Values estimated by a neural network for real and hypothetical materials (not simulated directly):

Ta3Cu20B6 (Fm-3m); ML-r2SCAN meta-GGA; Im ε_inter at ħω = 3 eV: 13
Mg2Hf6N (Fm-3m); ML-r2SCAN meta-GGA; Im ε_inter at ħω = 3 eV: 12
intermetallic Sr2CaIr (Cmcm); ML-r2SCAN+rVV10; Im ε_inter at ħω = 3 eV: 7.6
zirconium cobalt silicide Zr2CoSi (Pmc21); ML-r2SCAN meta-GGA; Im ε_inter at ħω = 3 eV: 15
Y2ZrLa (P4/mmm); ML-r2SCAN meta-GGA; Im ε_inter at ħω = 3 eV: 11
ordered GeTe0.5Se0.5 (R3m); ML-r2SCAN+rVV10; Im ε_inter at ħω = 3 eV: 21
intermetallic SrZnAg2Ga (Imm2); ML-r2SCAN meta-GGA; Im ε_inter at ħω = 3 eV: 4.6
intermetallic TiGaPa2 (P4/mmm); ML-r2SCAN meta-GGA; Im ε_inter at ħω = 3 eV: 17
lanthanum platinum phosphide La2Pt5P2 (P4/mmm); ML-r2SCAN meta-GGA; Im ε_inter at ħω = 3 eV: 13
intermetallic Sr2Pt4Ga3 (Cmce); ML-r2SCAN meta-GGA; Im ε_inter at ħω = 3 eV: 10
CaZn5Si6 (P212121); ML-r2SCAN meta-GGA; Im ε_inter at ħω = 3 eV: 25
intermetallic YPt4Au (F-43m); ML-r2SCAN meta-GGA; Im ε_inter at ħω = 3 eV: 14